These calculated values have been blurred a little, so none is exact.

In the approximate HSE description of interstitial Cu at the Ge/Si<sub>0.25</sub>Ge<sub>0.75</sub>(001) interface (incorporated dose: 1.59x10^14 at/cm2) (remark: another sort of site lies lower; the alloy is an ordered stand-in), the energy for Ge-site substitution in the second atomic layer of Ge with respect to the main interfacial site is about 0.0 eV.
For a system consisting of selenium on the arsenic site adjacent to sulfur on the arsenic site in zinc-blende GaAs (F-43m), the approximate HSE complex binding energy ((S<sub>As</sub>–Se<sub>As</sub>)[2+] from S<sub>As</sub>[+] + Se<sub>As</sub>[+], energy cost of separating the pair) is about -0.49 eV.
In the case of a Σ13(510) Mo grain boundary with O substituted at the tight site, the E<sub>seg</sub> per defect from approximate r2SCAN (Ansatz, on a learned potential's structure, mesh ang: 32) is about -1.78 eV.
Entry for an interstitial hydrogen atom adjacent to aluminum on the silicon site in α-quartz SiO<sub>2</sub>: approximate HSE metastable (0/-) level's depth below the conduction band minimum = 0.5 eV.
In this work, the (2+/+) level relative to the valence band maximum for silicon on the gallium site adjacent to silicon on the gallium site in 3C-GaP at the approximate r²SCAN level is about 1.53 eV.
The approximate HSE data give the (2-/3-) level relative to the valence band maximum for an oxygen monovacancy adjacent to hafnium on the yttrium site in cubic Y<sub>2</sub>O<sub>3</sub> (Ia-3) (remark: at or just beyond a band edge in HSE06) as 5.57 eV.
[approximate r²SCAN] The unrelaxed interfacial separation energy per unit area for a largely disordered PdTi gate on zirconia, with 7 interfacial O atoms per nm² (remark: a learned potential made the glass) is about 4.59 J m⁻².
For the site energy when replacing germanium in the second atomic layer of Si<sub>0.25</sub>Ge<sub>0.75</sub>, with the main interface site taken as zero of P substituting for Ge or Si at the interface of Ge grown on Si<sub>0.25</sub>Ge<sub>0.75</sub>(001) (incorporated dose: 1.59x10^14 at/cm2) (remark: the alloy is an ordered stand-in), approximate HSE yields 0.06 eV.
Applied to lanthanum on the zirconium site adjacent to lanthanum on the zirconium site in ordered Hf<sub>0.5</sub>Zr<sub>0.5</sub>O<sub>2</sub> (Pc, ordered alloy structure), approximate HSE gives the metastable (-/2-) level's depth below the conduction band minimum as about 4.35 eV.
The value we adopt for the approximate r²SCAN upper bound on the 3D migration barrier of V<sub>Al</sub>-mediated Mg<sub>Al</sub> diffusion in θ-Al<sub>2</sub>O<sub>3</sub> (C2/m, q = -4) is 2.85 eV.
With exchange and correlation described by approximate r2SCAN+rVV10 with HSE06 band edges, the band offset CBM(In<sub>2</sub>Se<sub>3</sub>-tet) − CBM(ZrNI) for In2Se3-tet on ZrNI is about 0.5 eV.
The predicted hole barrier height for SiGe(001) contacted by BaSi<sub>6</sub>, using approximate r2SCAN with HSE06 band edges, is about 0.0 eV.
Approximate r²SCAN predicts the 3D migration barrier for oxygen hopping between interstitial positions in zinc-blende InP (F-43m, q = 0) to be about 1.9 eV.
The entry for silver iodide (110) (F-43m) on top of mercuric fluoride (110) (Fm-3m) records the approximate r2SCAN+rVV10 with HSE06 band edges band offset VBM(AgI) − VBM(HgF<sub>2</sub>) as 1.81 eV.
At the approximate r²SCAN level, the metastable (+/0) level relative to the valence band maximum for phosphorus on the silicon site adjacent to phosphorus on the silicon site in low quartz (SiO<sub>2</sub>) (remark: the host may rearrange around P_Si–P_Si(0)) is about 3.19 eV.
For silicon on the hafnium site adjacent to gallium on the hafnium site in ordered Hf<sub>0.5</sub>Zr<sub>0.5</sub>O<sub>2</sub> (Pc, ordered alloy structure) (remark: some electrons of Ga_Hf–Si_Hf(-3) may be the host's own), the approximate HSE metastable (2-/3-) level's depth below the conduction band minimum is 0.43 eV.
